Neural-network predictions for known or invented materials:

With ML-r2SCAN + SOC, we obtain for C10H22GePt (space group P-1) an α (VB spin splitting) of 0.000 eV Å.
With ML-PBEsol+U, we obtain for AgFe5S8 (space group F-43m) a maximum thickness-shear electromechanical coupling coefficient k² of 0 %.
Calculations on NaCa2InSi2 (space group Pnma) with ML-r2SCAN meta-GGA yield a universal anisotropy index (5G_V/G<sub>R</sub> + K<sub>V</sub>/K<sub>R</sub> − 6) of 0.15.
Calculations on the (010) HgNa<sub>2</sub>SiTe<sub>4</sub> surface (space group Pmm2) with ML-r2SCAN+rVV10 yield a predicted forbidden gap width at the crystal surface of 0.7 eV.